{"compound": "tetragonal CuAg₄Au₄", "space_group": "I4/mmm, #139", "method": "ML-r2SCAN", "imaginary part of the dielectric function at 633 nm": 2.9}